Values estimated by a neural network for materials that may not exist (not first-principles results):

## yttrium tin selenide (Y$_6$SnSe$_4$) [Cmcm, no. 63]
ML-HSE06 results
estimated band-gap energy: 0.00 eV

## amorphous Si68P15B13Y4 oxide
ML-r2SCAN results
remark: a learned potential made the glass
dielectric constant κ (static): 4.21

## amorphous Y–Ta–Al–O (22.7 at.% Y, 7.1 at.% Ta, 7.4 at.% Al and 62.8 at.% O)
ML-r²SCAN with HSE06's shift results
remark: a learned potential made the glass; this method failed a lab check
estimated Tauc gap: 5.19 eV

## K$_5$MnZrSbO$_5$F$_6$ [P4, no. 75]
ML-r²SCAN+U+rVV10 results
bulk modulus B$_0$: 79 GPa